# Properties predicted by machine learning for real and hypothetical materials (not first-principles results)

According to ML-DFT-r2SCAN, a-Ni0.74B0.17Hf0.09 (remark: a learned potential made the glass) has an E_form of -0.20 eV per atom.

According to ML-r2SCAN+rVV10, Fe2Se2S in C2/m has a predicted band gap of 0.03 eV.

At the ML-DFT-r2SCAN level, a crystalline W3TaC4 electrode on a-HfO2, interfacial oxygen 4.5 nm⁻² (remark: a learned potential made the glass) shows a W_sep (unrelaxed) of 3.11 J/m2.

At the ML-DFT-r2SCAN level, Ba3SrCa5 in No. 193 shows a predicted band gap of 0.00 eV.

According to ML-DD-RSH-CAM, a Mg atom occupying a S lattice site in HfTeS4 in No. 12 (remark: further charges may be stable) has a (0/1−) CTL above the VBM of 1.14 eV.

According to ML-DFT-r2SCAN, dilute-limit Ti incorporation in face-centered cubic Pd has an enthalpy of solution from the pure element of -3.23 eV.

According to ML-r2SCAN+rVV10, P6/mmm TiB2(10-12) on R-3c LaAlO3(11-20) (remark: this method failed a lab check) has a W_sep of 2.35 J/m2.

At the ML-r2SCAN+rVV10 level, P42/mnm ZnF2(100) on I4/mcm BaTe2(100) (remark: this method failed a lab check) shows a W_sep of 0.95 J/m2.

At the ML-DFT-r2SCAN level, HfGe2 on AlGaN2(10-10) shows an interface energy of 0.55 J/m2.

According to ML-HSE06 with spin-orbit coupling where it matters, averaged at 300 K, over all directions, Zn3TeSe2 in P3m1 has an average hole effective mass (HSE06) of 0.51 m0.

At the ML model of a learned potential level, amorphous As36Te9S39Se16 shows a density of 3.64 g/cm^3.

At the ML-r2SCAN+rVV10 level, a-Se0.94In0.03Ge0.03 (remark: a learned potential made the glass) shows an E_form of 0.03 eV per atom.